Surrogate-model predictions

ferroelectric orthorhombic HfO₂, nickel-nitrogen pair (Niᵢ–N(O)); estimated HSE06 hybrid DFT; binding energy (positive if they attract) (between neutral defects) 2.06 eV
AlN, zinc-tin pair (ZnAl–SnAl); surrogate HSE06 hybrid DFT; binding energy (positive if they attract) (between neutral defects) 4.39 eV
wurtzite ZnO (space group P63mc), Hf on Zn's site next to Sb on Zn's site; ML-predicted HSE06 hybrid DFT; binding energy (positive if they attract) (Hf_Zn(+2) + Sb_Zn(+3) → Hf_Zn–Sb_Zn(+5)) -2.29 eV
alpha-quartz SiO2 (space group P3221), Sb on Si's site next to a vacancy of Si; ML-estimated HSE06 hybrid DFT; binding energy (positive if they attract) (between neutral defects) 3.87 eV
HfZrO4 (space group Pc), C on O's site next to interstitial Na, an ordered alloy; estimated HSE06 hybrid DFT; binding energy (positive if they attract) (C_O(-2) + Na_i(-1) → C_O–Na_i(-3)) 0.16 eV
GaInO₄Zn (space group P2/m), silicon-beryllium pair (SiGa–BeGa), ordered mixed crystal; ML-predicted HSE06 hybrid DFT; binding energy (positive if they attract) (Be_Ga(-1) + Si_Ga(+1) → Be_Ga–Si_Ga(0)) 0.48 eV
alpha-Al₂O₃ (space group R3̄c), lithium-nitrogen pair (Liᵢ–N(O)); surrogate HSE06 hybrid DFT; binding energy (positive if they attract) (N_O(+3) + Li_i(+1) → N_O–Li_i(+4)) -0.9 eV
4H-CSi (space group P6₃mc), phosphorus-aluminum pair (PC–AlC); ML-estimated HSE06 hybrid DFT; binding energy (positive if they attract) (Fermi level at mid-gap) 0.33 eV
GaN, tantalum-manganese pair (TaGa–MnGa); ML-HSE06 hybrid DFT; binding energy (positive if they attract) (Mn_Ga(-1) + Ta_Ga(+1) → Mn_Ga–Ta_Ga(0)) 0.89 eV
cubic O₃Sc₂, beryllium-nitrogen pair (Beᵢ–N(O)); ML-estimated HSE06 hybrid DFT; binding energy (positive if they attract) (N_O(+4) + Be_i(+2) → N_O–Be_i(+6)) -1.6 eV
zinc-blende GaAs (space group F-43m), Hf on Ga's site next to Zn on Ga's site; estimated HSE06 hybrid DFT; binding energy (positive if they attract) (Hf_Ga(+1) + Zn_Ga(-1) → Hf_Ga–Zn_Ga(0)) 0.32 eV
InP, hafnium-arsenic pair (HfIn–AsIn); estimated HSE06 hybrid DFT; binding energy (positive if they attract) (Fermi level at the valence band's top) -0.52 eV
ceria (CeO₂) (space group Fm3̄m), potassium-tungsten pair (Kᵢ–W(Ce)); estimated HSE06 hybrid DFT; binding energy (positive if they attract) (W_Ce(-2) + K_i(+1) → W_Ce–K_i(-1)) 0.73 eV
diamond cubic Si (space group Fd-3m), B on Si's site next to S on Si's site; ML-HSE06 hybrid DFT; binding energy (positive if they attract) (B_Si(-1) + S_Si(+1) → B_Si–S_Si(0)) 0.5 eV
baddeleyite (O₂Zr), niobium-chlorine pair (NbZr–ClO); estimated HSE06 hybrid DFT; binding energy (positive if they attract) (Cl_O(+1) + Nb_Zr(+1) → Cl_O–Nb_Zr(+2)) -0.09 eV
cubic CaF₂, fluorine-phosphorus pair (Fᵢ–P(F)); ML-HSE06 hybrid DFT; binding energy (positive if they attract) (P_F(+4) + F_i(-1) → P_F–F_i(+3)) 4.24 eV
beta-Ga2O3 (space group C2/m), P on O's site next to interstitial Na; ML-HSE06 hybrid DFT; binding energy (positive if they attract) (between neutral defects) 2.12 eV
zinc-blende GeSi, vacancy-nitrogen pair (VSi–NSi), ordered mixed crystal; surrogate HSE06 hybrid DFT; binding energy (positive if they attract) (N_Si(+1) + v_Si(0) → N_Si–v_Si(+1)) 0.49 eV
h-BN (space group P6₃/mmc), nickel-copper pair (Niᵢ–Cuᵢ); ML-estimated HSE06 hybrid DFT; binding energy (positive if they attract) (Cu_i(0) + Ni_i(0) → Cu_i–Ni_i(0)) 1.55 eV
diamond (C), Mn on C's site next to O on C's site; surrogate HSE06 hybrid DFT; binding energy (positive if they attract) (Mn_C(0) + O_C(-1) → Mn_C–O_C(-1)) 5.45 eV
HfSiO4 (space group I41/amd), C on O's site next to Ti on Si's site; ML-estimated HSE06 hybrid DFT; binding energy (positive if they attract) (C_O(+4) + Ti_Si(0) → C_O–Ti_Si(+4)) 1.48 eV
tetragonal GeO₂, beryllium-aluminum pair (Beᵢ–Al(Ge)); ML-HSE06 hybrid DFT; binding energy (positive if they attract) (Al_Ge(-1) + Be_i(+2) → Al_Ge–Be_i(+1)) 1.08 eV
ZnTe (space group F-43m), N on Te's site next to Zn on Te's site; ML-predicted HSE06 hybrid DFT; binding energy (positive if they attract) (between neutral defects) 2.81 eV
bixbyite In₂O₃, beryllium-phosphorus pair (Beᵢ–P(O)); surrogate HSE06 hybrid DFT; binding energy (positive if they attract) (between neutral defects) 1.82 eV